Estimates, from a fitted model

For each compound: ML-estimated formation enthalpy [eV/atom]; ML-estimated incompressibility [GPa]; ML-estimated volume per atom [Å³/atom]; ML-estimated Debye characteristic temperature [K]
BaCa2Cl2O2 | -3.13 57 20.5 327
ScBr₃ (scandium bromide) | -1.99 15.5 30.5 165
Cs1 H5 Te1 | -0.14 8.0 20.6 140
Mg2N3 | -0.37 87 11.42 615
Cl9 Cs1 Fe1 Li6 | -1.96 25.3 21.2 272
As5 In1 O14 | -1.47 51 13.36 363
Fe1 H5 O4 | -1.17 55 7.95 500
Ca1 In2 O6 Ru1 | -1.95 161 12.11 430
Ge1 Nb2 Os3 S12 | -0.71 61 18.63 277
Cs2SeBr6 | -1.08 14.1 34.1 125
Hf₀.₇₆Zr₀.₂₄Fe₂ | -0.29 161 14.47 391
Co₁.₆₇Zn₀.₂₅O₀.₇₈F₀.₃ | -0.97 161 10.61 370
S1 Se4 Y2 Zn2 | -1.59 53 24.2 254
BiS₀.₇₅Se₀.₂₅I | -0.39 23.9 30.5 133
Cu1 F7 Sb1 | -2.19 16.1 14.29 232
C4 Ni1 | 0.32 196 8.67 769